Compound	Method	Remark	Work of separation W_sep [J m-2]
bilayer of NbTcTe4	ML-r2SCAN+rVV10	this method failed a lab check	0.348
bilayer ZrTeS4	ML-r2SCAN+rVV10	this method failed a lab check	0.254
bilayer NiO	ML-r2SCAN+rVV10	this method failed a lab check	0.503
bilayer of SrIn2Se4	ML-r2SCAN+rVV10	this method failed a lab check	0.286